At the ML-r2SCAN+rVV10 level, orthorhombic Rb2SnI3Cl (Immm) shows a predicted smallest direct band-gap energy Eg,dir of 1.13 eV.
According to ML-r2SCAN+U, trigonal SrRhPO6 (P-31c) (absolute temperature 300 K) has a phonon thermal conductivity of 6.0 W/mK.
According to ML-r²SCAN, monoclinic Cs3Mg2H7 (Cc) has a bandgap (r2SCAN, SOC not included) of 3.66 eV.
According to ML-r2SCAN+U+rVV10 and HSE06, CoMgS2 (P-4m2) has a maximum IR mode intensity of 575 km/mol.
At the ML-r²SCAN level, tetragonal SrAg8Zn4 (I4/mmm) shows a real part of the dielectric function at 633 nm of -20.1.
According to ML-HSE06 with spin–orbit coupling, GaAs/AlAs0.5Sb0.5 on AlSb(001) has a predicted energy gap of GaAs of 0.188 eV.
At the ML-r²SCAN level, the (0001) face of rhombohedral SrS (strontium sulfide) (R3m) shows a predicted forbidden gap width at the crystal surface of 2.59 eV.
At the ML-r2SCAN+rVV10 level, monoclinic LiAgAl2Te4 (Pc) shows a vibrational free energy at 200 K of -1.0 meV per atom.
At the ML-r2SCAN shifted to the HSE06 gap level, orthorhombic Ge(NO4)F (Pnma) shows a refractive index along the c axis at 589 nm of 1.70.
At the ML-r2SCAN+rVV10 level, monoclinic C8Hg8O14Te2Hf4 (P21/c) shows a Poisson ratio of 0.307.
At the ML-r2SCAN+rVV10 and r2SCAN level, monoclinic Zn3Te2Se (Cc) shows a max. shear d coefficient of 0.76 pC/N.
At the ML-r2SCAN+rVV10 shifted to the HSE06 gap level, monoclinic Ba8Na21Sr16Li3As24 (P21/c) shows a birefringence Δn at 589 nm of 0.150.
According to ML-r2SCAN0, LaZn8Pb7F48 (R-3) has a net spin moment of 0.003 μ_B/atom.
At the ML-r2SCAN+rVV10 level, Co2B (101) [I4/mcm] deposited on NdSe (100) [Fm-3m] shows a V_CPD of 2.00 eV.
At the ML-r2SCAN+U+rVV10 level, triclinic MnF4 (manganese tetrafluoride) (P1) shows a vibrational free energy at 100 K of 62.2 meV per atom.
At the ML-r2SCAN+rVV10 level, tetragonal Na2SnBr4 (I4/mmm) shows an atomic volume of 31.6 Å3/atom.